# Machine-learning estimates for materials that may not exist (not calculations)

ML-r2SCAN+rVV10 run on hexagonal barium phosphide (Ba₃P₄) in P6₁22, (10-10) facet finished: surface formation energy = 0.70 J m-2
ML-r2SCAN+rVV10 run on Pn-3m SiC₂N₄ (100) covered by I-42d CuAlS₂ (110) (remark: this method failed a lab check) finished: work of separation = 0.86 J m-2
ML-HSE06 run on CdZrN2 in P4/nmm, La on Cd's site (remark: further charges may be stable) finished: transition level ε(+/0) measured from the VBM = 1.82 eV
ML-r2SCAN+rVV10 run on a-Te₆₅Sb₁₈Mg₁₇ (remark: a learned potential made the glass) finished: Young's modulus of elasticity = 24.1 GPa
ML-r2SCAN+rVV10 run on rhombohedral tantalum sulfide (Ta₁₃S₂₇) in R3 finished: predicted energy band gap = 0.00 eV
ML-r2SCAN+rVV10 run on Cs2FeB7N6O4 in C2/c, (31-4) surface finished: surface formation energy = 0.76 J m-2
ML-r2SCAN+rVV10 run on monoclinic Sr₂Hg₃Bi₄W₃O₁₇ in P2₁ finished: predicted energy band gap = 1.12 eV
ML-r2SCAN+rVV10 run on monoclinic cesium tin selenide (Cs₂Sn₂Se₅) in C2/c finished: electron effective mass = 0.49 m₀
ML-HSE06 run on hexagonal SrLaGe₄N₇ in P6₃mc finished: ion-clamped dielectric constant = 5.22
an ML model of a dielectric-dependent hybrid+SOC run on La₀.₅Bi₀.₅Al₀.₅Lu₀.₅O₃/KTaO₃ (substrate: NdGaO₃(001)) (remark: this method failed a lab check) finished: band offset CBM(second layer) − CBM(first layer) = -1.09 eV
ML-HSE06 run on triclinic C₂₆H₂₈CoN₆O₈ in P-1 finished: predicted energy band gap = 3.54 eV
ML-r2SCAN+rVV10 run on amorphous Te70B14Ba12Y4 oxide (remark: a learned potential made the glass) finished: formation energy E_f = -1.59 eV/atom